Surrogate-model predictions

Formula, Symmetry, System, Functional, Result
4H-SiC, P63mc, Co on Si's site next to Sn on C's site, ML-HSE06, "pairing energy (neutral defects, positive = bound) 1.36 eV"
bixbyite In2O3, Ia-3, nearest-neighbor Na_i–Zn_In pair, ML-predicted HSE06, "pairing energy (neutral defects, positive = bound) 2.56 eV"
ferroelectric orthorhombic HfO2, -, nearest-neighbor Ti_Hf–Mo_Hf pair, ML-predicted HSE06, "pairing energy (Mo_Hf^{+2} + Ti_Hf^{0} ⇌ (Mo_Hf-Ti_Hf)^{+2}, positive = bound) 0.25 eV"
β-Ga2O3, C2/m, As on O's site next to Hf on Ga's site, surrogate HSE06, "pairing energy (As_O^{+5} + Hf_Ga^{+1} ⇌ (As_O-Hf_Ga)^{+6}, positive = bound) -1.78 eV"